Rough figures, taken from calculations and perturbed at random

## monoclinic hafnium oxide [P21/c], aluminum–barium defect pair (AlHf–BaHf)
approximate HSE06 results
remark: the host may rearrange around Al_Hf–Ba_Hf(0); the host may rearrange around Ba_Hf(0)
binding energy (positive if they attract) (between neutral defects): 1.97 eV